# Neural-network predictions for possibly hypothetical materials (not simulated directly)

| Formula | Theory | Interface energy [J/m²] |
|---|---|---|
| Ti$_5$Ge$_3$ on top of silicon (100), with segregated Zn | ML-r2SCAN meta-GGA | 0.7 |
| Nb$_2$Se$_3$ on top of InAlAs$_2$ (001) | ML-r2SCAN meta-GGA | 0.7 |
| nitinol on top of cadmium telluride (001) | ML-r2SCAN meta-GGA | 0.5 |
| lanthanum monosilicide on top of gallium nitride (10-10) | ML-r2SCAN meta-GGA | 0.5 |
| NiGa on top of indium arsenide (100) | ML-r2SCAN meta-GGA | 0.9 |
| Gd$_3$Si$_5$ on top of H-terminated diamond (111) | ML-r2SCAN meta-GGA | 0.2 |
| TiAl$_2$ on top of silicon (100), with segregated W | ML-r2SCAN meta-GGA | 0.9 |
| PtSb on top of 6H-SiC (0001) | ML-r2SCAN meta-GGA | 0.9 |
| WIr$_3$ on top of zinc oxide (10-10) | ML-r2SCAN meta-GGA | 2.5 |
| HfPd$_3$ on top of zinc telluride (110) | ML-r2SCAN meta-GGA | 1.1 |
| ScNi$_2$Ga on top of O-terminated diamond (111) | ML-r2SCAN meta-GGA | -5.3 |
| YRh$_2$ on top of zinc selenide (001) | ML-r2SCAN meta-GGA | -0.2 |
| nickel antimonide on top of N-terminated diamond (111) | ML-r2SCAN meta-GGA | 4.4 |
| ZrPt3 on CdSe(0001) | ML-r2SCAN meta-GGA | 1.0 |
| platinum silicide on top of aluminum phosphide (110) | ML-r2SCAN meta-GGA | 0.8 |
| Be$_5$Au on top of germanium (110) | ML-r2SCAN meta-GGA | 1.0 |
| VRh on top of InAlP$_2$ (001) | ML-r2SCAN meta-GGA | 0.0 |
| dinickel silicide on top of SiGe (110) | ML-r2SCAN meta-GGA | 1.2 |
| triiron silicide on top of silicon (111), with segregated Zr | ML-r2SCAN meta-GGA | 1.1 |
| ScIr on top of zinc oxide (0001) | ML-r2SCAN meta-GGA | -1.9 |
| Zr2Pd on Si(001), with segregated Mg | ML-r2SCAN meta-GGA | -0.3 |
| thallium on top of gallium arsenide (110) | ML-r2SCAN meta-GGA | 0.7 |
| antimony on top of aluminum phosphide (001) | ML-r2SCAN meta-GGA | 0.8 |
| LaPt$_2$ on top of aluminum antimonide (110) | ML-r2SCAN meta-GGA | 0.1 |
| Zr$_6$FeAl$_2$ on top of silicon (100), with segregated Ga | ML-r2SCAN meta-GGA | -0.2 |
| iridium monosilicide on top of InAlAs$_2$ (110) | ML-r2SCAN meta-GGA | 1.2 |
| RhO2 on O-terminated diamond(110) | ML-r2SCAN meta-GGA | 0.2 |
| VIr$_3$ on top of AlGaN$_2$ (000-1) | ML-r2SCAN meta-GGA | 2.2 |
| CoGa on top of cadmium sulfide (0001) | ML-r2SCAN meta-GGA | 0.6 |
| yttrium monosilicide on top of diamond (100) | ML-r2SCAN meta-GGA | 3.7 |
| ScAg$_4$ on top of InGaP$_2$ (110) | ML-r2SCAN meta-GGA | 0.2 |
| sodium on top of boron phosphide (001) | ML-r2SCAN meta-GGA | 0.2 |